| formula | symmetry | theory | result |
|---|---|---|---|
| YTi2N3 | I4/mmm | ML-r²SCAN+rVV10, quasi-harmonic to first order | average linear CTE at room temperature (r2SCAN) 8.8 ×10⁻⁶ K⁻¹ |
| Ba₄Ta₂O₉ | P-3c1, #165 | ML-r²SCAN, quasi-harmonic to first order | average linear CTE at room temperature (r2SCAN) 9.4 ×10⁻⁶ K⁻¹ |
| Li₂TaO₃ | Ama2, #40 | ML-r²SCAN | average linear thermal expansivity at room temperature 13.5 ×10⁻⁶ K⁻¹ |
| InGa2Te3 | C2/m | ML-r²SCAN, quasi-harmonic to first order | average linear CTE at room temperature (r2SCAN) 11.9 ×10⁻⁶ K⁻¹ |